Neural-network predictions for known or invented materials (not calculations)

Calculations on a neutral Ag vacancy in Ag3Bi (Pmmn) (Ag-rich) with ML-r²SCAN yield a formation enthalpy of 0.08 eV.
With ML-r2SCAN+rVV10, we obtain for HgBe3Se4 (I-42m, no. 121) a mh* of 0.66 m_0.
Calculations on the (10-10) surface of Ca3Y2Sb4 (R3) with ML-r²SCAN yield an E_vac − E_VBM of 4.02 eV.
With ML-r2SCAN with HSE06 band edges, we obtain for MoNi3 on a Cd2SeTe(110) substrate (remark: this method failed a lab check) an n-type Schottky barrier height of -0.25 eV.